| crystal | space group | functional | average lattice thermal conductivity κL at room temperature without isotope scattering (Boltzmann transport equation, r2SCAN) [W m⁻¹ K⁻¹] |
|---|---|---|---|
| Si5Se2S8 | Ibam | ML-r2SCAN | 2.81 |